Crystal	Space group	System	Method	Defect formation energy E_form of a closely spaced antisite pair [eV]
CsGa(SO4)2	P-3	Cs and S on each other's sites, charge: 0	ML-r2SCAN meta-GGA	7.72
BeNi2Sn4	Cmcm, no. 63	Sn–Be exchange defect, charge: 0	ML-r2SCAN+rVV10	1.48
La4LuPb3Ge	C2/m, no. 12	Pb–Lu exchange defect, charge: 0	ML-r2SCAN meta-GGA	2.30
C9H12N2O5	P21	C and H on each other's sites, charge: 0	ML-r2SCAN meta-GGA	1.01
Y2CuO4	P4/ncc, no. 130	Y–Cu exchange defect, charge: 0	ML-r2SCAN meta-GGA	2.79
Au7Zn	I213, no. 199	Zn–Au exchange defect, charge: 0	ML-r2SCAN meta-GGA	0.12
Ni3AuBi6	R-3m, no. 166	Au–Bi exchange defect, charge: 0	ML-r2SCAN meta-GGA	1.35
MnSiAs2O6	P-1	Mn and Si on each other's sites, charge: 0	ML-r2SCAN meta-GGA	2.29